Machine-learning estimates, not calculations

{"formula": "Hf2N2S(0001)/CsS(011) interface", "xc": "estimated r²SCAN+rVV10", "work per unit area to separate the interface into two free surfaces [J m-2]": 0.33}
{"formula": "ZrB12(111)/PbI2(0001) [4H polytype] interface", "xc": "estimated r²SCAN+rVV10", "remark": "this method failed a lab check: work of separation", "work per unit area to separate the interface into two free surfaces [J m-2]": 0.36}
{"formula": "Ta(110)/RuSe2(100) interface", "xc": "estimated r²SCAN+rVV10", "remark": "this method failed a lab check: work of separation", "work per unit area to separate the interface into two free surfaces [J m-2]": 3.3}
{"formula": "TiSi(210)/Ni3Si(100) interface", "xc": "estimated r²SCAN+rVV10", "work per unit area to separate the interface into two free surfaces [J m-2]": 4.72}
{"formula": "NbRu(111)/Cr3C2(001) interface", "xc": "estimated r²SCAN+rVV10", "work per unit area to separate the interface into two free surfaces [J m-2]": 4.59}
{"formula": "P41212 TeO2(101) on R-3m AgScO2(01-12)", "xc": "estimated r²SCAN+rVV10", "work per unit area to separate the interface into two free surfaces [J m-2]": 0.65}
{"formula": "SrNbO3(010)/Zr(0001) interface", "xc": "estimated r²SCAN+rVV10", "work per unit area to separate the interface into two free surfaces [J m-2]": 2.95}
{"formula": "P63mc InN(10-10) on Immm Sr2PdO3(001)", "xc": "estimated r²SCAN+rVV10", "work per unit area to separate the interface into two free surfaces [J m-2]": 1.19}
{"formula": "Pd3Sn(110)/Pd(110) interface", "xc": "estimated r²SCAN+rVV10", "work per unit area to separate the interface into two free surfaces [J m-2]": 4.13}
{"formula": "Ti5Te4(110)/Pb(110) interface", "xc": "estimated r²SCAN+rVV10", "work per unit area to separate the interface into two free surfaces [J m-2]": 0.59}
{"formula": "Ni2Si(001)/PdSi(011) interface", "xc": "estimated r²SCAN+rVV10", "work per unit area to separate the interface into two free surfaces [J m-2]": 2.87}
{"formula": "La(111) in contact with Ru-terminated RuSi(111)", "xc": "estimated r²SCAN+rVV10", "remark": "this method has passed no lab check, and failed one on pairs that react", "reversible work per unit area to separate the interface into two free surfaces [J m-2]": 3.63}
{"formula": "P63/mmc Zr3Al3C5(0001) on R-3m RbHoS2(0001)", "xc": "estimated r²SCAN+rVV10", "remark": "this method failed a lab check: work of separation", "work per unit area to separate the interface into two free surfaces [J m-2]": 0.3}
{"formula": "Mo3Ge(100)/LuIr2(100) interface", "xc": "estimated r²SCAN+rVV10", "work per unit area to separate the interface into two free surfaces [J m-2]": 4.48}
{"formula": "Ti3Ge(110)/PdAs2(110) interface", "xc": "estimated r²SCAN+rVV10", "work per unit area to separate the interface into two free surfaces [J m-2]": 2.7}
{"formula": "TaO2(110)/TiAl3(112) interface", "xc": "estimated r²SCAN+rVV10", "work per unit area to separate the interface into two free surfaces [J m-2]": 1.91}
{"formula": "ZrGe(001)/PbBr2(001) interface", "xc": "estimated r²SCAN+rVV10", "remark": "this method failed a lab check: work of separation", "work per unit area to separate the interface into two free surfaces [J m-2]": 0.73}
{"formula": "I4/mmm VNi3(101) on Pm-3m TiRu(111)", "xc": "estimated r²SCAN+rVV10", "work per unit area to separate the interface into two free surfaces [J m-2]": 5.43}
{"formula": "Hf2Si(211)/V3Si(110) interface", "xc": "estimated r²SCAN+rVV10", "work per unit area to separate the interface into two free surfaces [J m-2]": 4.1}
{"formula": "TiTc(110)/InAs(110) interface", "xc": "estimated r²SCAN+rVV10", "remark": "this method failed a lab check: work of separation", "work per unit area to separate the interface into two free surfaces [J m-2]": 2.61}
{"formula": "Ir2Si(001)/TmAu(100) interface", "xc": "estimated r²SCAN+rVV10", "work per unit area to separate the interface into two free surfaces [J m-2]": 4.08}
{"formula": "Pm-3m HfRu(110) on P213 OsSi(110)", "xc": "estimated r²SCAN+rVV10", "remark": "this method failed a lab check: work of separation", "work per unit area to separate the interface into two free surfaces [J m-2]": 4.97}
{"formula": "Fe2B(101)/Ta(100) interface", "xc": "estimated r²SCAN+rVV10", "work per unit area to separate the interface into two free surfaces [J m-2]": 4.87}
{"formula": "P4/mmm TiAlN2(001) [rock salt (100)] on P-4m2 InGaP2(001) [zincblende (100)]", "xc": "estimated r²SCAN+rVV10", "remark": "this method failed a lab check: work of separation", "work per unit area to separate the interface into two free surfaces [J m-2]": 1.83}